Estimated by a model fitted to DFT

{"compound": "Sb(0001) on top of TiO2(001) (brookite structure)", "method": "surrogate r²SCAN+rVV10", "remark": "this method failed a lab check: a work of adhesion's change between two substrates", "ideal work of separation (W_sep) [J m⁻²]": 0.3}